Surrogate-model predictions

- triclinic calcium metatantalate (CaTa2O6) (P1), at T = 300 K: ML-DFT-r2SCAN lattice thermal conductivity κ_pure of isotopically pure material 4 W/(m·K)
- cubic LiInS (Pn-3m), at T = 300 K: ML-r2SCAN+rVV10 lattice thermal conductivity κ_pure of isotopically pure material 1.4 W/(m·K)